Approximate values from a learned model for known or invented materials (not calculations)

At the ML-r2SCAN meta-GGA level, the neutral V$_\text{Bi}$ defect in BaSr$_{7}$Ca$_{8}$In$_{8}$Bi$_{8}$ [Cmcm, No. 63] (μ_Bi at the Bi-rich limit) shows a defect formation energy of 2.94 eV.
According to ML-r2SCAN meta-GGA, the neutral V$_\text{O}$ defect in NbWO$_{2}$Cl$_{4}$ [Cm, No. 8] (μ_O at the O-rich limit) has a defect formation energy of 5.23 eV.
According to ML-r2SCAN meta-GGA, the neutral V$_\text{O}$ defect in Tb$_{5}$Ru$_{2}$O$_{12}$ [C2/m, No. 12] (μ_O at the O-rich limit) has a defect formation energy of 3.55 eV.
At the ML-r2SCAN meta-GGA level, the neutral V$_\text{O}$ defect in Sc$_{2}$O$_{3}$ [P6$_{3}$cm, No. 185] (μ_O at the O-rich limit) shows a defect formation energy of 6.37 eV.
According to ML-r2SCAN meta-GGA, a neutral S vacancy in AgAlSbS4 [P-43m] (S-rich) has a defect formation energy of 0.43 eV.
At the ML-r2SCAN meta-GGA level, a neutral V vacancy in V6O5 [P3112] (V-rich) shows a defect formation energy of 0.78 eV.
At the ML-r²SCAN+rVV10 level, the neutral V$_\text{Se}$ defect in Rb$_{2}$(HTe)(SeH) [Pm, No. 6] (μ_Se at the Se-rich limit) shows a defect formation energy of 2.03 eV.
According to ML-r2SCAN meta-GGA, the neutral V$_\text{Si}$ defect in TaSi [P2$_{1}$3, No. 198] (μ_Si at the Si-rich limit) has a defect formation energy of 2.87 eV.